Machine-learning estimates, not calculations

formula & functional & remark & result \\
\hline
Tl(0001) in contact with VB(101) & ML-estimated r²SCAN+rVV10 & this method has passed no lab check, and failed one on pairs that react & interfacial cleavage energy 1.7 J/m2 \\
Bi₂O₂Se(103)/Cu₂CdSnTe₄(101) & ML-estimated r²SCAN+rVV10 & - & work of separation (WoS) 0.6 J/m2 \\
TaIr₃(110)/Dy₂O₂Te(103) & ML-estimated r²SCAN+rVV10 & this method failed a lab check: work of separation & work of separation (WoS) 2.2 J/m2 \\
Co₂MnGa(111)/Na₃Sb(101̄0) & ML-estimated r²SCAN+rVV10 & this method failed a lab check: work of separation & work of separation (WoS) 1.3 J/m2 \\
AcOBr(001)/BeF₂(101̄1) & ML-estimated r²SCAN+rVV10 & - & work of separation (WoS) 0.7 J/m2 \\
NbAu₂(112̄0)/Tc(0001) & ML-estimated r²SCAN+rVV10 & - & work of separation (WoS) 4.4 J/m2 \\
Os(0001)/TiO₂(101) [P4₂/mnm] & ML-estimated r²SCAN+rVV10 & this method failed a lab check: work of separation & work of separation (WoS) 2 J/m2 \\
PrMg₂(110)/Rh(100) & ML-estimated r²SCAN+rVV10 & - & work of separation (WoS) 4.2 J/m2 \\
Ti₃InN(110)/InGaP₂(001) [zincblende (100)] & ML-estimated r²SCAN+rVV10 & this method failed a lab check: work of separation & work of separation (WoS) 4 J/m2 \\
WSi₂(001)/Si₂N₂O(110) & ML-estimated r²SCAN+rVV10 & this method failed a lab check: work of separation & work of separation (WoS) 2.2 J/m2 \\
VH₂(111)/Ba₅Ta₄O₁₅(0001) & ML-estimated r²SCAN+rVV10 & this method failed a lab check: work of separation & work of separation (WoS) 0.4 J/m2 \\
Ir(110)/AgInO₂(011̄2) & ML-estimated r²SCAN+rVV10 & this method failed a lab check: work of separation & work of separation (WoS) 2 J/m2 \\
CaI₂(0001)/Pd₃P₂S₈(0001) & ML-estimated r²SCAN+rVV10 & - & work of separation (WoS) 0.1 J/m2 \\
Im-3m Mo(100) on Imm2 Cu2SnTe3(121) & ML-estimated r²SCAN+rVV10 & - & work of separation (WoS) 2.9 J/m2 \\
VIr₃(100)/Cu₂ZnSiTe₄(001) & ML-estimated r²SCAN+rVV10 & this method failed a lab check: work of separation & work of separation (WoS) 2.7 J/m2 \\
NdPt₂(110)/MnF₂(100) & ML-estimated r²SCAN+rVV10 & this method failed a lab check: work of separation & work of separation (WoS) 1.7 J/m2 \\